Approximate values from a learned model for possibly hypothetical materials (not simulated directly):

ML-DFT-r2SCAN run on tetragonal Ni8Sn2As (space group #123) finished: cohesive energy = 4.4 eV atom⁻¹